Estimated by a model fitted to DFT

alpha-alumina (R-3c), pair made of La replacing Al and W replacing Al (LaAl–WAl) / ML-predicted HSE06 hybrid DFT / association energy (Fermi level at the conduction band minimum, positive = bound): 0.79 eV
4H-silicon carbide, pair made of Ge replacing Si and interstitial H (Ge_Si–H_i) / surrogate HSE06 hybrid DFT / association energy (Fermi level at the valence band maximum, positive = bound): 0.14 eV
NiSi2 (Fm-3m), Ti migration by the vacancy mechanism, fluorite-type, on Si's site, paired with a vacancy of Si / ML-predicted r2SCAN meta-GGA / migration barrier: 1.71 eV
silicon, pair made of interstitial Cl and interstitial O (Cl_i–O_i) / ML-estimated HSE06 hybrid DFT / association energy (neutral pair from neutral constituents, positive = bound): 0.65 eV
monoclinic hafnium oxide, pair made of Ag replacing Hf and Ba replacing Hf (AgHf–BaHf) / ML-predicted HSE06 hybrid DFT (remark: shallow levels aren't counted) / (-5/-4) transition level above the valence band: 2.81 eV
monoclinic ZrO2 (P21/c), Sc on Zr's site next to interstitial O / ML-estimated HSE06 hybrid DFT (remark: shallow levels aren't counted) / (-3/-1) transition level above the valence band: 2.68 eV
gallium nitride, pair made of interstitial Co and interstitial H (Co_i–H_i) / ML-HSE06 hybrid DFT / association energy (neutral pair from neutral constituents, positive = bound): 1.88 eV
romarchite (tin monoxide), pair made of Cd replacing Sn and Ge replacing Sn (CdSn–GeSn) / surrogate HSE06 hybrid DFT (remark: shallow levels aren't counted) / (-2/0) transition level below the conduction band: 0.14 eV
alpha-quartz SiO2 (P3221), C on O's site next to interstitial Li / ML-HSE06 hybrid DFT / association energy (neutral pair from neutral constituents, positive = bound): 4.11 eV
molybdenite (molybdenum disulfide) (P6_3/mmc), pair made of Al replacing Mo and W replacing Mo (AlMo–WMo) / ML-HSE06 hybrid DFT (remark: shallow levels aren't counted) / (-3/-2) triple acceptor level above the valence band: 1.07 eV
rutile titanium dioxide (P4_2/mnm), pair made of I replacing O and N replacing O (IO–NO) / surrogate HSE06 hybrid DFT / association energy (I_O^{•} + N_O^{•••••••} → (I_O–N_O)^{••••••••}, positive = bound): 0 eV
zinc oxide, pair made of Cu replacing Zn and interstitial Cu (Cu_Zn–Cu_i) / ML-HSE06 hybrid DFT / association energy (Fermi level at the valence band maximum, positive = bound): 0.24 eV
rhombohedral lanthanum aluminate, pair made of Sr replacing Al and Zr replacing Al (SrAl–ZrAl) / estimated HSE06 hybrid DFT / association energy (Sr_Al′ + Zr_Al^{•} → (Sr_Al–Zr_Al)^{×}, positive = bound): 0.19 eV
C (Fd-3m), Hf on C's site next to interstitial H / estimated HSE06 hybrid DFT (remark: shallow levels aren't counted) / (-1/0) acceptor level above the valence band: 3.67 eV
monoclinic ordered Hf0.5Zr0.5O2 (Pc), pair made of Al replacing Zr and In replacing Hf (AlZr–InHf), an ordered alloy / ML-HSE06 hybrid DFT / association energy (Al_Zr^{×} + In_Hf^{×} → (Al_Zr–In_Hf)^{×}, positive = bound): 1.2 eV